| Crystal | Theory | Remark | Work of separation [J/m²] |
|---|---|---|---|
| Pnma Pt2Ge3(100) on P63/mmc ScAl3C3(0001) | ML-r2SCAN+rVV10 | this method failed a lab check | 2.48 |
| tetragonal WSi₂(001)/rhombohedral As(0001) interface | ML-r2SCAN+rVV10 | this method failed a lab check | 1.18 |
| R-3c Zr3O(0001) on P63/mmc BN(0001) | ML-r2SCAN+rVV10 | this method failed a lab check | 0.82 |
| Fdd2 Au2O3(110) on Fm-3m Xe(111) | ML-r2SCAN+rVV10 | this method failed a lab check | 0.33 |